Task: estimate the ML model of the study of adsorption in HSE06+D4 (starting from r2SCAN's structures) result for the CdC2Br2 (10-10) surface (P-3m1).
Answer: energy of adsorption of fluorine from D4-corrected HSE06 0.76 eV

Task: estimate the ML-RPBE result for the PrCo2TiC (112) surface (Cmcm).
Answer: E_ads(N) from RPBE -1.61 eV

Task: estimate the ML-BEEF-vdW, on RPBE's structures result for the La5CrPb3 (11-20) surface (P-62m).
Answer: ΔE_ads of H* (DFT, BEEF-vdW) -0.80 eV

Task: estimate the ML-RPBE result for the Pt2SbLa (101) surface (Pmn21).
Answer: DFT-RPBE CH3 adsorption energy 0.80 eV

Q: What does ML-RPBE give for the MgScAu4 (201) surface (C2/m)?
A: The E_ads(O) from RPBE is -0.30 eV.

Q: What does an ML model of the study of adsorption in HSE06 (starting from r2SCAN's structures) give for the Li2CuAs (110) surface (F-43m)?
A: The HSE06 adsorption energy of H2O is -0.71 eV.

Task: estimate the ML-r2SCAN result for the (11-20) surface of K3AsO3S (R3c).
Answer: F adsorption energy (r2SCAN) 0.13 eV

Q: What does an ML model of the study of adsorption in HSE06+D4 (starting from r2SCAN's structures) give for the (001) surface of GeTeSe (P-4)?
A: The HSE06-D4 adsorption energy of CO is -0.23 eV.

Q: What does ML-RPBE give for the (10-11) surface of FePt4Pd3 (R3)?
A: The E_ads(H) from RPBE is -0.38 eV.

Q: What does ML-RPBE give for the TlNaTe (001) surface (P4/nmm)?
A: The DFT-RPBE COOH adsorption energy is 0.79 eV.

Task: estimate the ML-RPBE result for the LaTa4Se3S4 (100) surface (Pmn21).
Answer: E_ads(O) from RPBE -1.09 eV

Q: What does ML-RPBE give for the TiIrAl4Si2 (110) surface (P4/mmm)?
A: The E_ads(C) from RPBE is 2.44 eV.